Machine-learning estimates, not calculations

Compound; Theory; Remark; Work of separation [J/m²]
orthorhombic CoGe₂(111) on top of L10 MnPt(110); ML-r²SCAN+rVV10; -; 2.96
Tl(0001) on Ta2Si(101) (CuAl2 structure); ML-r²SCAN+rVV10; this method has passed no lab check, and failed one on pairs that react; 1.68
tetragonal Cu₂ZnSiTe₄(001) on top of cubic GaSb(100); ML-r²SCAN+rVV10; -; 1.28
tetragonal Hf₃Ge(110) on top of rhombohedral IrF₃(01-12); ML-r²SCAN+rVV10; this method failed a lab check: work of separation; 4.15
orthorhombic AuSn₄(001) on top of hexagonal WSe₂(0001); ML-r²SCAN+rVV10; this method failed a lab check: work of separation; 0.38
bcc Nb(110) on top of D8m V₅Si₃(101); ML-r²SCAN+rVV10; -; 4.36